ML estimates.

Mg3Ga9Hf2 in Immm
functional: ML-DFT (r2SCAN)
bulk resistivity times mean free path along the axis where the product is largest: 22.3 ×10⁻¹⁶ Ω m²

Ir₄Ga₂₂Zn₅Zr₆Mg in Cmmm
functional: ML-DFT (r2SCAN)
reflectance at a wavelength of 633 nm: 56.0 %

CuZnAlSe3 in C2221
functional: ML-r2SCAN+rVV10 and r2SCAN
elastic modulus c44: 36.5 GPa

BaSrCa2Sb2O in I4mm, at 300 K
functional: ML-r2SCAN+rVV10
lattice thermal diffusivity αL: 2.78 mm²/s

GaTaC₅S₄ in R3̄m
functional: ML-DFT (r2SCAN)
largest principal plasma frequency: 2.68 eV

SnAlTi₆ in P6̄m2
functional: ML-DFT (r2SCAN)
CIE L*: 78.9

Lu5Si3 on ZnO(0001)
functional: ML-r2SCAN with HSE06 band edges
remark: this method failed a lab check
Schottky barrier to the valence band: 3.06 eV

film of bismuth dioxide (100) (C2/c) on NaTmS₂(101̄4) (R3̄m)
functional: ML-r2SCAN+rVV10
minimum atom–atom distance between film and substrate: 2.22 Å

tantalum disilicide (112̄1)/thallium(0001) interface
functional: ML-r2SCAN+rVV10
remark: this method failed a lab check
Young–Dupré contact angle: 0 degrees

SrCoGa6 in P4/mmm, neutral Ga vacancy
functional: ML-DFT (r2SCAN)
ΔM_tot per vacancy: 0.004 Bohr magnetons

AgZnVO4 in Cmcm
functional: ML-DFT (r2SCAN)
elastic modulus c12: 71 GPa

Mo₃V₃Mn₆PN in P1̄
functional: ML-DFT (r2SCAN)
transport spin polarization: -1 %

palladium disulfide (001) (Pbca) with a niobium nitride (100) (Fm3̄m) overlayer
functional: ML-r2SCAN+rVV10 with HSE06 band edges
remark: this method failed a lab check
Schottky barrier to the valence band: 0.56 eV

Be₇Mg₃H₂₀ in P2₁
functional: ML-DFT (r2SCAN)
c-axis hole effective mass: 2.26 mₑ

Ag₃Ac₆SbSe₁₂ in P1̄
functional: ML-r2SCAN+rVV10 shifted to the HSE06 gap
direct absorption edge (α = 1 μm⁻¹): 2.26 eV

Cr₆V₅Ta in Cmmm
functional: ML-DFT (r2SCAN)
crystal binding energy relative to isolated atoms: 4.31 eV atom⁻¹